ML-DFT (r2SCAN) gives Al2MoCN2 (#156) a shear modulus μ of 136 GPa.

ML-r²SCAN on a learned potential's paths predicts that Ag vacancy hopping in AgNbO3 (silver niobate) (#12) (ion charge: 2, path: the easiest) has a migration barrier Em of 0.39 eV.

ML-DFT (r2SCAN) gives Ni–Fe–Co–B glass (30 at.% Ni, 30 at.% Fe, 13 at.% Co and 27 at.% B) (remark: a learned potential made the glass; the modulus is about 15% above a fully relaxed glass's) an E of 172 GPa.

ML-HSE06 with spin–orbit coupling predicts that In0.4375Al0.5625As/Al0.625Ga0.375As0.4375Sb0.5625 on InP(001) (remark: this method failed a lab check) has a valence band offset Ev(In0.4375Al0.5625As) − Ev(Al0.625Ga0.375As0.4375Sb0.5625) of -0.51 eV.